Machine-learning estimates, not calculations

formula & theory & remark & work of separation [J/m²] \\
\hline
Nd2O2Se(0001)/AlAs(110) interface & ML-estimated r2SCAN+rVV10 & - & 0.83 \\
SrGd2O4(001)/BaSnO3(110) interface & ML-estimated r2SCAN+rVV10 & - & 1.83 \\
Hf3AlN(001)/CaSnF6(01-12) interface & ML-estimated r2SCAN+rVV10 & this method failed a lab check: work of separation & 3.45 \\
Zr5Te6(10-10)/PtTe(0001) interface & ML-estimated r2SCAN+rVV10 & - & 0.49 \\
I41/amd YSi2(101) on Cmce FeSi2(010) & ML-estimated r2SCAN+rVV10 & this method failed a lab check: work of separation & 2.11 \\
NbPd3(101)/AlAs(110) interface & ML-estimated r2SCAN+rVV10 & this method failed a lab check: work of separation & 2.69 \\
P6/mmm TiB2(0001) on Pm-3m HoHg(111) & ML-estimated r2SCAN+rVV10 & - & 3.94 \\
Ti2C(111)/RbCaF3(100) interface & ML-estimated r2SCAN+rVV10 & this method failed a lab check: work of separation & 0.9 \\
CuAu3(110)/Ti3B4(001) interface & ML-estimated r2SCAN+rVV10 & - & 3.77 \\
P-4m2 AlInP2(100) [zincblende (110)] on R3m InSe(0001) & ML-estimated r2SCAN+rVV10 & - & 0.21 \\
CoSi(100)/Cu2O(110) interface & ML-estimated r2SCAN+rVV10 & this method failed a lab check: work of separation & 2.1 \\
SnO2(101)/Te(10-10) interface & ML-estimated r2SCAN+rVV10 & - & 0.46 \\